| formula | symmetry | case | functional | energy to exchange two nearby atoms [eV] |
|---|---|---|---|---|
| Sn$_{3}$Zn$_{5}$ | Cmmm | Sn–Zn antisite pair, charge: 0 | ML-DFT (r2SCAN) | 0.13 |